Surrogate-model predictions for known or invented materials (not first-principles results):

## Si9H16BNS (Cc, No. 9)
ML-r2SCAN+rVV10 results
average electron effective mass: 1.96 mₑ

## interface between crystalline Hf3WC4 and amorphous ZrO2
ML-r²SCAN results
remark: a learned potential made the glass; this method failed a lab check
effective gate work function φ_m,eff: 3.89 eV

## Sn(100) in contact with ZrO2(−111) (baddeleyite structure)
ML-r2SCAN+rVV10 with HSE06 band edges results
Schottky barrier Φ_n: 1.33 eV

## Ga0.125In0.875As/Al0.75In0.25Sb heterojunction on a (001) In0.75Al0.25As substrate
ML-HSE06+SOC results
remark: this method failed a lab check
conduction band discontinuity ΔE_c (positive if higher in the second layer): 1.16 eV

## Sn0.03125Si0.96875/Ge0.96875Si0.03125 heterojunction on a (001) Si0.375Ge0.625 substrate
ML-HSE06+SOC results
remark: this method failed a lab check
valence band discontinuity ΔE_v (positive if higher in the first layer): -0.65 eV

## interface between Hf3V and amorphous ZrO2
ML-r²SCAN results
remark: a learned potential made the glass
work of separation W_sep without relaxation: 4.60 J/m2

## Ce5As3 (P63/mcm)
ML-r2SCAN+rVV10 results
ω_p: 1.69 eV

## TlCoPaSe3 (Cmcm, No. 63)
ML-HSE06 results
predicted E_g: 1.45 eV